Machine-learning estimates, not calculations

| Formula | Method | Remark | Result |
|---|---|---|---|
| MgCu2(110) on a cesium(110) substrate | ML-r²SCAN+rVV10 | - | separation work 0.77 J m⁻² |
| Ti4O5(101) on a boron subarsenide (10-11) substrate | ML-r²SCAN+rVV10 | this method failed a lab check: work of separation | separation work 3.46 J m⁻² |
| Co2MnGe(110) on a terbium oxytelluride (103) substrate | ML-r²SCAN+rVV10 | this method failed a lab check: work of separation | separation work 1.6 J m⁻² |
| R-3m KLaO2(10-14) on P-3m1 SrZn2As2(0001) | ML-r²SCAN+rVV10 | - | separation work 0.84 J m⁻² |
| hafnium trisulfide (001) on a ZnO2H2(001) substrate | ML-r²SCAN+rVV10 | - | separation work 0.25 J m⁻² |
| sodium nitrate (0001) on a silica(101) (P41212) substrate | ML-r²SCAN+rVV10 | - | separation work 1.79 J m⁻² |
| Fm-3m Co(110) on Pbcn Rh2O3(001) | ML-r²SCAN+rVV10 | this method failed a lab check: work of separation | separation work 3.47 J m⁻² |
| sodium sulfide (111) on an yttrium fluorosulfide (0001) substrate | ML-r²SCAN+rVV10 | - | separation work 0.98 J m⁻² |
| hexagonal cobalt(0001) on a palladium(111) substrate | ML-r²SCAN+rVV10 | - | separation work 3.87 J m⁻² |
| P6/mmm YbSi2(11-21) on Pm-3m SrTl(100) | ML-r²SCAN+rVV10 | - | separation work 1.57 J m⁻² |
| Co2Al9(001) on a holmium(0001) substrate | ML-r²SCAN+rVV10 | - | separation work 3.09 J m⁻² |
| tetragonal molybdenum dioxide (100) on a gallium fluoride (0001) substrate | ML-r²SCAN+rVV10 | this method failed a lab check: work of separation | separation work 1.37 J m⁻² |
| AlB2-type yttrium disilicide (11-20) on a Ti2InN(0001) substrate | ML-r²SCAN+rVV10 | - | separation work 3.2 J m⁻² |
| Pmmm KAuO2(001) on Pnma GdGaO3(001) | ML-r²SCAN+rVV10 | - | separation work 0.4 J m⁻² |
| pentamolybdenum trisilicide (101) on an YbHg(110) substrate | ML-r²SCAN+rVV10 | - | separation work 2.69 J m⁻² |
| SrN6(011) on a lanthanum copper oxyselenide (102) substrate | ML-r²SCAN+rVV10 | - | separation work 0.49 J m⁻² |
| Sc5Si3(10-10) on a cubic lanthanum oxide (110) substrate | ML-r²SCAN+rVV10 | this method failed a lab check: work of separation | separation work 1.86 J m⁻² |
| Fm-3m Ag(111) on P43212 ZnP2(001) | ML-r²SCAN+rVV10 | this method failed a lab check: work of separation | separation work 1.14 J m⁻² |
| platinum ditelluride (0001) on a diiron boride (101) substrate | ML-r²SCAN+rVV10 | - | separation work 1.51 J m⁻² |
| P63/mmc Re(10-10) on R-3m NaInSe2(10-14) | ML-r²SCAN+rVV10 | this method failed a lab check: work of separation | separation work 1.91 J m⁻² |
| Pmmn Ag3Sn(100) on P63/mmc Mo2GaC(0001) | ML-r²SCAN+rVV10 | - | separation work 3.6 J m⁻² |
| antimony(0001) on Al-terminated Ti2AlC(0001) | ML-r²SCAN+rVV10 | this method has passed no lab check, and failed one on pairs that react | ideal work of separation (W_sep) 0.82 J m⁻² |
| PdHg(110) on a titanium diantimonide (110) substrate | ML-r²SCAN+rVV10 | - | separation work 1.78 J m⁻² |
| I-42d AgGaS2(101) on Fm-3m Ba2MgWO6(100) | ML-r²SCAN+rVV10 | - | separation work 1.1 J m⁻² |
| titanium aluminide (110) on a CoPt(001) substrate | ML-r²SCAN+rVV10 | - | separation work 4.51 J m⁻² |
| PaAs(100) on a Pd3Sn(111) substrate | ML-r²SCAN+rVV10 | - | separation work 2.43 J m⁻² |
| platinum(111) on a Sr3SnO(100) substrate | ML-r²SCAN+rVV10 | - | separation work 2.73 J m⁻² |
| BaMoO3(100) on a palladium disulfide (001) substrate | ML-r²SCAN+rVV10 | this method failed a lab check: work of separation | separation work 1.49 J m⁻² |
| beryllium(0001) on titanium monosilicide (210) | ML-r²SCAN+rVV10 | this method has passed no lab check, and failed one on pairs that react | ideal work of separation (W_sep) 2.66 J m⁻² |
| zirconium(0001) on a ThRh3(100) substrate | ML-r²SCAN+rVV10 | - | separation work 5.96 J m⁻² |
| silver(111) on a calcium metaantimonate (11-20) substrate | ML-r²SCAN+rVV10 | this method failed a lab check: work of separation | separation work 1.09 J m⁻² |
| BaNbO3(100) on a HfIr3(100) substrate | ML-r²SCAN+rVV10 | - | separation work 3.99 J m⁻² |